Crystal & Space group & System & Method & Remark & Result \\
\hline
Si$_{14}$H$_{15}$NO$_{2}$S$_{2}$ & P2$_{1}$ & - & ML-r²SCAN+rVV10 & - & hole mass 4 m0 \\
Ga$_{3}$Cu$_{4}$Si$_{2}$Au$_{15}$ & C2/m & - & ML-r²SCAN & - & ħω_p 5.1 eV \\
monolayer InSe/Cr(100) interface & - & - & ML-r²SCAN+rVV10 with HSE06 band edges & this method failed a lab check & electron Schottky barrier 1.1 eV \\
LaGe3Bi4 & R-3m & (01-18) surface & ML-r²SCAN & - & workfunction 3.9 eV \\